Rough figures, taken from calculations and perturbed at random

* monoclinic HfO2, Ti_Hf–S_O center: approximate HSE complex binding energy for S_O^•••• + Ti_Hf^× ⇌ (S_O-Ti_Hf)^•••• (positive means attraction) 1.71 eV